Machine-learning estimates, not calculations

3C-SiC, Pd substituting for Si complexed with B substituting for Si (Pd_Si–B_Si) by ML-predicted DFT-HSE06 -> binding energy ((B_Si-Pd_Si) (q = -2) formed from B_Si (q = -1) + Pd_Si (q = -1), positive = bound) -0.25 eV
rutile SnO2, interstitial Cu complexed with Mo substituting for Sn (Cu_i–Mo_Sn) by surrogate DFT-HSE06 -> binding energy ((Mo_Sn-Cu_i) (q = +3) formed from Mo_Sn (q = +2) + Cu_i (q = +1), positive = bound) -0.48 eV
fluorite CaF2, interstitial Ni complexed with Na substituting for Ca (Ni_i–Na_Ca) by estimated DFT-HSE06 -> binding energy (neutral pair from neutral constituents, positive = bound) 4.89 eV
θ-Al2O3 (C2/m), Y substituting for Al complexed with Sb substituting for Al (Y_Al–Sb_Al) by ML-DFT-HSE06 -> binding energy (Fermi level in the middle of the gap, positive = bound) 0.11 eV
wurtzite GaN (P6_3mc), Mn substituting for Ga complexed with Mn substituting for Ga (Mn_Ga–Mn_Ga) by surrogate DFT-HSE06 -> binding energy ((Mn_Ga-Mn_Ga) (q = +2) formed from Mn_Ga (q = +1) + Mn_Ga (q = +1), positive = bound) 0.15 eV
HfZrO4 (Pc), Te on O's site next to interstitial O, an ordered alloy by ML-predicted DFT-HSE06 -> binding energy ((Te_O-O_i) (q = +6) formed from Te_O (q = +4) + O_i (q = +2), positive = bound) 1.7 eV
wurtzite AlN, interstitial Be complexed with As substituting for N (Be_i–As_N) by estimated DFT-HSE06 -> binding energy ((As_N-Be_i) (q = +2) formed from As_N (q = 0) + Be_i (q = +2), positive = bound) 0.39 eV
cubic In2O3, interstitial Ni complexed with F substituting for O (Ni_i–F_O) by estimated DFT-HSE06 -> binding energy ((F_O-Ni_i) (q = +1) formed from F_O (q = +1) + Ni_i (q = 0), positive = bound) 0.14 eV
Ge-I, interstitial Na complexed with substitutional Bi (Na_i–Bi_Ge) by ML-DFT-HSE06 -> binding energy ((Bi_Ge-Na_i) (q = +2) formed from Bi_Ge (q = +1) + Na_i (q = +1), positive = bound) -0.26 eV
β-Si3N4 (P6_3/m), interstitial Na complexed with Ag substituting for Si (Na_i–Ag_Si) by estimated DFT-HSE06 -> binding energy (neutral pair from neutral constituents, positive = bound) 5.43 eV
zinc-blende ZnSe (F-43m), Li on Zn's site next to interstitial Fe by surrogate DFT-HSE06 -> binding energy ((Li_Zn-Fe_i) (q = 0) formed from Li_Zn (q = -1) + Fe_i (q = +1), positive = bound) 0.66 eV
zinc-blende ZnS, Si substituting for Zn complexed with Hf substituting for Zn (Si_Zn–Hf_Zn) by surrogate DFT-HSE06 -> binding energy ((Hf_Zn-Si_Zn) (q = +2) formed from Hf_Zn (q = +2) + Si_Zn (q = 0), positive = bound) 0.52 eV
bixbyite Y2O3, C substituting for O complexed with Ba substituting for Y (C_O–Ba_Y) by ML-predicted DFT-HSE06 -> binding energy ((Ba_Y-C_O) (q = +3) formed from Ba_Y (q = -1) + C_O (q = +4), positive = bound) 1.96 eV
diamond cubic Si (Fd-3m), In on Si's site next to Zn on Si's site by ML-DFT-HSE06 -> binding energy ((In_Si-Zn_Si) (q = 0) formed from In_Si (q = 0) + Zn_Si (q = 0), positive = bound) 1.47 eV
beta-Ga2O3, interstitial F complexed with interstitial Be (F_i–Be_i) by surrogate DFT-HSE06 -> binding energy (Fermi level at the conduction band minimum, positive = bound) 1.19 eV
cubic BAs (F-43m), interstitial Fe complexed with F substituting for As (Fe_i–F_As) by ML-estimated DFT-HSE06 -> binding energy ((F_As-Fe_i) (q = +1) formed from F_As (q = 0) + Fe_i (q = +1), positive = bound) 1.5 eV
ceria (CeO2), C substituting for Ce complexed with As substituting for Ce (C_Ce–As_Ce) by estimated DFT-HSE06 -> binding energy ((As_Ce-C_Ce) (q = +2) formed from As_Ce (q = +1) + C_Ce (q = +1), positive = bound) 1.03 eV
zinc-blende GaSb (F-43m), C on Ga's site next to a vacancy of Sb by estimated DFT-HSE06 -> binding energy (neutral pair from neutral constituents, positive = bound) 1.32 eV
InGaZnO4 (P2/m), Se substituting for O complexed with Cd substituting for Ga (Se_O–Cd_Ga), ordered alloy by surrogate DFT-HSE06 -> binding energy (Fermi level in the middle of the gap, positive = bound) 0.08 eV
hexagonal La2O3, O self-interstitial complexed with interstitial C (O_i–C_i) by ML-predicted DFT-HSE06 -> binding energy ((C_i-O_i) (q = -2) formed from C_i (q = 0) + O_i (q = -2), positive = bound) 0.59 eV
C (Fd-3m), Mg on C's site next to interstitial O by surrogate DFT-HSE06 -> binding energy ((Mg_C-O_i) (q = -2) formed from Mg_C (q = -2) + O_i (q = 0), positive = bound) 1.65 eV
tungstenite (WS2) (P6_3/mmc), interstitial vanadium complexed with C substituting for S by ML-predicted DFT-HSE06 -> binding energy (Fermi level at the valence band maximum, positive = bound) 1.62 eV
zincite (ZnO), Ti substituting for Zn complexed with Sn substituting for Zn (Ti_Zn–Sn_Zn) by surrogate DFT-HSE06 -> binding energy ((Sn_Zn-Ti_Zn) (q = +1) formed from Sn_Zn (q = +1) + Ti_Zn (q = +1) + e⁻, positive = bound) 0.16 eV
HfO2 (Pca21), Ti on Hf's site next to interstitial K by surrogate DFT-HSE06 -> binding energy (neutral pair from neutral constituents, positive = bound) 2.73 eV